Learned estimates of DFT results for real and hypothetical materials (not first-principles results):

largely disordered AlMg on amorphous ZrO2 by ML-r2SCAN meta-GGA (remark: a learned potential made the glass; this method failed a lab check) -> gate electrode EWF 3.5 eV